Learned estimates of DFT results for possibly hypothetical materials (not first-principles results)

When GaZnGeC9N15 [Cc, monoclinic] is calculated with ML-DFT (r2SCAN), the electronic permittivity is 2.82. When Li2SnTe [I-42d] is calculated with ML-DFT (r2SCAN), the electronic permittivity by r2SCAN is 9.4. We ran ML-DFT (r2SCAN) on the sodium lithium tungsten oxide Na3LiW2O8 [C2/c, monoclinic] and found that its electronic permittivity by r2SCAN is 2.73. We ran ML-hybrid DFT (HSE06) on RhPrTeO6 [P-31c, trigonal] and found that its electronic permittivity is 4.15. When the rubidium uranium oxide Rb4U3O10 [P21/m, monoclinic] is calculated with ML-r2SCAN+U and HSE06, the electronic permittivity is 3.61. When calcium titanate [Cmcm, orthorhombic] is calculated with ML-hybrid DFT (HSE06), the electronic permittivity is 4.93. When InTl3As2Se6 [Pnma, orthorhombic] is calculated with ML-r2SCAN and r2SCAN+rVV10, the electronic permittivity is 9.9. We ran ML-hybrid DFT (HSE06) on LaPtNbO6 [F-43m] and found that its electronic permittivity is 5.68. When Mn2MgLa4SrO12 [I-4, tetragonal] is calculated with ML-hybrid DFT (HSE06), the electronic permittivity is 4.91. When LiY2AgTe2O2 [P21] is calculated with ML-hybrid DFT (HSE06), the electronic permittivity is 6.27. We ran ML-r2SCAN and r2SCAN+rVV10 on Ge2LaGaTe5 [P1, triclinic] and found that its electronic permittivity is 12.4. When the cadmium tin oxide CdSn2O5 [Cmcm, orthorhombic] is calculated with ML-DFT (r2SCAN), the electronic permittivity is 3.96.